These calculated values have been blurred a little, so none is exact

{"compound": "monoclinic Ga₂O₃", "system": "V_Ga-V_O complex", "method": "approximate HSE06", "remark": "v_Ga–v_O can rearrange into a lower defect; at or just beyond a band edge in HSE06", "charge-state transition level (-/3-) referenced to the VBM [eV]": 4.44}
{"compound": "corundum (Al₂O₃)", "system": "Ge_Al-V_O complex", "method": "approximate HSE06", "remark": "Ge_Al–v_O can rearrange into a lower defect", "binding energy (positive means attraction) for Ge_Al (q = -1) + V_O (q = 0) ⇌ (Ge_Al–V_O) (q = -1) [eV]": 1.09}
{"compound": "α-quartz GeO2", "space_group": "P3121", "system": "N on O's site next to a vacancy of O", "method": "approximate HSE06", "remark": "N_O–v_O(0) has rearranged away from the named sites; N_O–v_O(-1) has rearranged away from the named sites", "charge-state transition level (0/-) referenced to the VBM [eV]": 4.13}
{"compound": "AlN", "system": "Be_Al-Mg_Al complex", "method": "approximate HSE06", "charge-state transition level (0/-) referenced to the VBM [eV]": 0.52}
{"compound": "cubic Sc2O3", "space_group": "Ia-3", "system": "Mg on Sc's site next to Si on Sc's site", "method": "approximate HSE06", "remark": "the host may rearrange around Mg_Sc(+1)", "binding energy (positive means attraction) for Mg_Sc (q = +1) + Si_Sc (q = +1) ⇌ (Mg_Sc–Si_Sc) (q = +2) [eV]": 0.35}
{"compound": "α-quartz SiO₂", "system": "As_Si-F_O complex", "method": "approximate HSE06", "binding energy (positive means attraction) for EF at the CBM [eV]": 0.57}
{"compound": "C", "space_group": "Fd3̄m", "system": "As_C-P_C complex", "method": "approximate HSE06", "remark": "As_C–P_C(0) has rearranged away from the named sites; the host may rearrange around As_C–P_C(0)", "binding energy (positive means attraction) for neutral defects [eV]": 1.79}
{"compound": "monoclinic HfO₂", "space_group": "P2₁/c", "system": "Y_Hf-Y_Hf complex", "method": "approximate HSE06", "binding energy (positive means attraction) for neutral defects [eV]": -0.7}
{"compound": "Ge", "system": "Gaᵢ migration, q = +1", "method": "approximate r2SCAN", "E_mig for 3D diffusion [eV]": 1.01}
{"compound": "4H-SiC", "system": "V_C-V_C complex", "method": "approximate HSE06", "binding energy (positive means attraction) for V_C (q = -1) + V_C (q = -1) ⇌ (V_C–V_C) (q = -2) [eV]": 2.09}
{"compound": "wurtzite GaN", "space_group": "P63mc", "system": "Cd on Ga's site next to interstitial Ga", "method": "approximate HSE06", "charge-state transition level (2+/0) under the CBM [eV]": 0.66}
{"compound": "BN", "space_group": "F-43m", "system": "Fe migration by the vacancy mechanism, zinc-blende, on B's site, paired with a vacancy of B, charge -3, unpaired electrons: 1", "method": "approximate HSE06", "E_mig for 3D diffusion [eV]": 4.35}
{"compound": "monoclinic ZrO₂", "system": "Cᵢ migration, q = -2", "method": "approximate HSE06", "migration barrier within the (1 0 0) plane [eV]": 1.95}
{"compound": "β-Si₃N₄", "system": "O_N-Hᵢ complex", "method": "approximate HSE06", "remark": "the host may rearrange around O_N–H_i(0); the host may rearrange around O_N(0)", "binding energy (positive means attraction) for neutral defects [eV]": 4.3}
{"compound": "Si", "system": "S_Si-Te_Si complex", "method": "approximate HSE06", "charge-state transition level (+/0) referenced to the VBM [eV]": 0.81}
{"compound": "rutile SnO₂", "system": "V_O-V_Sn complex", "method": "approximate HSE06", "remark": "v_O–v_Sn can rearrange into a lower defect", "charge-state transition level (-/2-) referenced to the VBM [eV]": 2.15}